crystal, theory, remark, electron injection barrier [eV]
C2/m CuAl(11-2) on Cm B4C(010), ML-r2SCAN+rVV10 with HSE06 band edges, this method failed a lab check, 2.17
Pm-3m FeRh(100) on I4/mmm K2HgO2(110), ML-r2SCAN+rVV10 with HSE06 band edges, this method failed a lab check, 0.66
P63/mmc Hf(0001) on Fm-3m K2O(111), ML-r2SCAN+rVV10 with HSE06 band edges, this method failed a lab check, 2.58
I4/mmm In(001) on P312 SrGeTeO6(11-20), ML-r2SCAN+rVV10 with HSE06 band edges, this method failed a lab check, 1.33
Pm-3n W(100) on Pca21 ZrO2(100), ML-r2SCAN+rVV10 with HSE06 band edges, this method failed a lab check, 1.35
Fd-3m LiGa(111) on I-42d CuGaSe2(101), ML-r2SCAN+rVV10 with HSE06 band edges, this method failed a lab check, 0.39
Pm-3m HoMg(110) on Imm2 SrSi6N8(010), ML-r2SCAN+rVV10 with HSE06 band edges, this method failed a lab check; 4f levels left out, 1.93
"Pnma TiB(210) on F-43m BAs(110), fit 2", ML-r2SCAN+rVV10 with HSE06 band edges, this method failed a lab check, 1.19
Cmcm ScSi(111) on R-3m CdCl2(0001), ML-r2SCAN+rVV10 with HSE06 band edges, this method failed a lab check, 0.17
Pm-3m NbRh3(110) on Fm-3m SrO(100), ML-r2SCAN+rVV10 with HSE06 band edges, this method failed a lab check, 1.17
Pm-3m NdCd(110) on I-42d AgInTe2(001), ML-r2SCAN+rVV10 with HSE06 band edges, this method failed a lab check; 4f levels left out, 0.21
P4/mmm PdHg(101) on Fd-3m CoCr2O4(111), ML-r2SCAN+rVV10 with HSE06 band edges, this method failed a lab check, 2.21
P63/mmc Zr3Al3C5(0001) on Pnma SnSe(100), ML-r2SCAN+rVV10 with HSE06 band edges, this method failed a lab check, -0.04
Fm-3m YH2(111) on P21/m HfS3(001), ML-r2SCAN+rVV10 with HSE06 band edges, this method failed a lab check, 0.22
C2/m Ni3Sn4(100) on P-4m2 InGaAs2(001) [zincblende (100)], ML-r2SCAN+rVV10 with HSE06 band edges, this method failed a lab check, 0.16
R-3c Ni3C(10-14) on Fd-3m La2Zr2O7(110), ML-r2SCAN+rVV10 with HSE06 band edges, this method failed a lab check, 2.03
I41/amd Mo2N(001) on Pm-3m KZnF3(100), ML-r2SCAN+rVV10 with HSE06 band edges, this method failed a lab check, 1.46
I4/mmm TiGa3(112) on P4/nmm WO3(001), ML-r2SCAN+rVV10 with HSE06 band edges, this method failed a lab check, -0.80
P42/nmc Nb4O5(101) on Fddd Sc2Te3(001), ML-r2SCAN+rVV10 with HSE06 band edges, this method failed a lab check, 0.10
P4/mmm FePt(101) on F-43m ZnS(110), ML-r2SCAN+rVV10 with HSE06 band edges, this method failed a lab check, 1.27
Cmce Ga(111) on F-43m ScAuSn(110), ML-r2SCAN+rVV10 with HSE06 band edges, this method failed a lab check, 0.22
P63/mmc Nb2GaC(0001) on P41212 MgAs4(100), ML-r2SCAN+rVV10 with HSE06 band edges, this method failed a lab check, 0.92
Pm-3m YB6(111) on P31c Si3N4(10-10), ML-r2SCAN+rVV10 with HSE06 band edges, this method failed a lab check, 3.92
"P213 PtAl(111) on F-43m ZnS(111)B, fit 3", ML-r2SCAN+rVV10 with HSE06 band edges, this method failed a lab check, 1.59